# ML estimates for known or invented materials (not calculations)

According to ML-r2SCAN+U and HSE06, barium radium gold fluoride (Ba2RaAu3F15) (space group Cm) has a static dielectric constant of 6.38. At the ML-r2SCAN+U and HSE06 level, CaAl4O7 (space group Cmcm) shows a static dielectric constant of 7.9. At the ML-r2SCANh level, monoclinic MoZnO4 shows a static dielectric constant of 19.3. At the ML-r2SCAN level, magnesium gadolinium gallium oxide (MgGdGaO4) (space group R3m) shows a static dielectric constant of 13.3. According to ML-r2SCAN, Sn2AsO4Br (space group Ama2) has a static dielectric constant of 27.8. At the ML-r2SCAN and r2SCAN+rVV10 level, C12H24N2O6S2V (space group P1) shows a static dielectric constant of 4.00. According to ML-HSE06, Ba3Al10GeO20 (space group C2/m) has a static dielectric constant of 10.4. At the ML-r2SCAN+U and HSE06 level, BaMgS2O8 (space group C2/m) shows a static dielectric constant of 8.0. According to ML-r2SCAN+U, with HSE06's ε∞, Cs2BaInNi2O8 (space group Cc) has a static dielectric constant of 10.6. According to ML-PBE0, Na2ZrO3 (space group C2/c) has a static dielectric constant of 13.0. At the ML-r2SCAN+rVV10 level, SnCdCu2Te3Se (space group Cm) shows a static dielectric constant of 16.1. According to ML-r2SCAN, zinc palladium fluoride (Zn2PdF6) (space group P42/mnm) has a static dielectric constant of 6.8. According to ML-r2SCAN and HSE06, Cu2SrB6O12 (space group Pbcn) has a static dielectric constant of 5.47. According to ML-r2SCAN, La2TiO4Se (space group Pbcm) has a static dielectric constant of 32.4. According to ML-r2SCAN and r2SCAN+rVV10, Sn4SeBr6 (space group Cm) has a static dielectric constant of 31.7. At the ML-r2SCAN+rVV10 and HSE06 level, NiNb3F18 (space group P321) shows a static dielectric constant of 6.8. According to ML-HSEsol, B2AlN3 (space group Cmc21) has a static dielectric constant of 8.7. According to ML-r2SCANh, ordered Ba0.5Sr0.5TiSe0.5S2.5 (space group P21/m) has a static dielectric constant of 34.1. According to ML-r2SCAN, BiAlLa4Na6O12 (space group P1) has a static dielectric constant of 17.3. At the ML-r2SCAN level, calcium vanadium oxide (CaVO4) (space group P-1) shows a static dielectric constant of 9.5. At the ML-r2SCAN+U and HSE06 level, magnesium gallium telluride (MgGa4Te8) (space group Cm) shows a static dielectric constant of 13.1. At the ML-r2SCAN0 level, MgF2 (space group P42/mnm) shows a static dielectric constant of 4.96. According to ML-r2SCAN, Ba2GeO5 (space group C2/c) has a static dielectric constant of 12.2. According to ML-r2SCAN, magnesium titanium nitride (Mg4TiN4) (space group Cmcm) has a static dielectric constant of 12.7.